# Predictions of a model fitted to DFT for possibly hypothetical materials (not first-principles results)

Compound, Space group, System, Functional, Remark, Result
Ga₂NbO₅, P2₁2₁2₁, -, ML-r2SCAN meta-GGA, -, formation energy -2.3 eV/atom
RaSi12GeB13N13O27, P312, -, ML-r2SCAN meta-GGA, -, ε_s 5.2
Cu₃Au(111) in contact with YF₃(010), -, -, ML-r2SCAN+rVV10, this method failed a lab check, interfacial cleavage energy 0.4 J/m2
Sc(0001) in contact with ScN(001), -, -, ML-r2SCAN+rVV10, this method failed a lab check, interfacial cleavage energy 2.0 J/m2
a-Ge₁₄Si₃₅S₅₁ (at.%), -, -, ML-r2SCAN+rVV10, a learned potential made the glass, energy of formation ΔE_f -0.4 eV/atom
crystalline YZrN₂ electrode on a-Al₂O₃, -, -, ML-r2SCAN meta-GGA, a learned potential made the glass; this method failed a lab check, metal gate effective work function 3.1 eV
Sr3MgNb2O9, P-3m1, -, ML-r2SCAN meta-GGA, -, high-frequency dielectric constant ε_∞ 4.3
HfCr₂Sn₆, P6₂22, (0001) surface plane, ML-RPBE, -, N adsorption energy (RPBE) -0.5 eV